Estimated by a model fitted to DFT

crystal  space group  case  method  remark  result
wurtzite ZnO  P63mc  single F atom replacing O in the first coordination shell of interstitial Cu  ML-HSE06  -  binding energy at E_F = the valence band's top -1.08 eV
ZrO2  P21/c  Cl migration by the interstitial mechanism, monoclinic, charge +3  ML-predicted r2SCAN  -  migration energy 2.06 eV
4H-SiC  -  Na_i-O_i complex  surrogate HSE06  -  binding energy with the Fermi level at the conduction band's bottom 1.44 eV
bulk 2H-WS2  -  nearest-neighbour configuration of the Cd_W substitutional defect and the Ge-on-W substitution  ML-HSE06  shallow levels aren't counted  (0/-1) level measured from the valence band maximum 0.32 eV
alpha-quartz SiO2  P3221  nearest-neighbor pair of substitutional niobium on the silicon sublattice and a magnesium atom occupying a silicon site  surrogate HSE06  -  stabilization energy of the pair in Mg_Si(-1) + Nb_Si(+1) → Mg_Si–Nb_Si(0) 1.81 eV
B1 MgO  -  complex of an interstitial vanadium atom and a lanthanum atom occupying a magnesium lattice site  ML-predicted HSE  -  binding energy (positive if they attract) (La_Mg(+1) + vanadium_i(0) + 2 e⁻ → La_Mg–vanadium_i(-1)) 0.78 eV
sinoite (Si2N2O)  -  substitutional S on the N site immediately neighbouring the F interstitial  ML-predicted HSE06  -  stabilization energy of the pair in S_N(-1) + F_i(-1) → S_N–F_i(-2) 1.11 eV
c-Si  -  interstitial Co atom as a nearest neighbour of the O interstitial  surrogate HSE06  shallow levels aren't counted  +1/0 charge-state transition energy above the VBM 1.11 eV
Y2O3  -  B in interstitial configuration, q = +3, bixbyite  estimated r2SCAN  -  rate-limiting migration barrier 2.05 eV
diamond-cubic Ge  -  F atom at an interstitial site beside Au at a Ge site  estimated HSE06  -  pair binding energy (Au_Ge(-1) + F_i(-1) → Au_Ge–F_i(-2)) 0.18 eV
zinc-blende InP  -  +1 state of Pt_i  ML-estimated r2SCAN  -  diffusion barrier 0.68 eV
ceria (CeO2)  Fm-3m  Se on O's site next to Sn on Ce's site  estimated HSE06  -  fixed-charge binding energy for Se_O(+4) + Sn_Ce(0) → Se_O–Sn_Ce(+4) 1.07 eV